LiFeCO4 (Pnma, no. 62)
functional: ML-r2SCAN+U and HSE06
birefringence δ: 0.187